YZrF [P-62m] was studied in ML-DFT-r2SCAN, where its imaginary part of the interband dielectric function at 3 eV equals 10.7.
Within ML-DFT-r2SCAN, DyNiCa [P-62m] is found to have an imaginary part of the interband dielectric function at 3 eV of 9.5.
Within ML-DFT-r2SCAN, Hf3Sc6Al20Mo4Rh12 [I4/mmm] is found to have an imaginary part of the interband dielectric function at 3 eV of 14.1.
Sc2SiAl [Pmma] was studied in ML-DFT-r2SCAN, where its imaginary part of the interband dielectric function at 3 eV equals 13.9.
Within ML-DFT-r2SCAN, YAuPd [P-3c1] is found to have an imaginary part of the interband dielectric function at 3 eV of 10.6.
Within ML-DFT-r2SCAN, Y2RhIrIn4 [Amm2] is found to have an imaginary part of the interband dielectric function at 3 eV of 14.2.
AuNiPd2 [P4/mmm] was studied in ML-DFT-r2SCAN, where its imaginary part of the interband dielectric function at 3 eV equals 9.9.
Within ML-r2SCAN+rVV10, PdAl3 [R-3m] is found to have an imaginary part of the interband dielectric function at 3 eV of 19.2.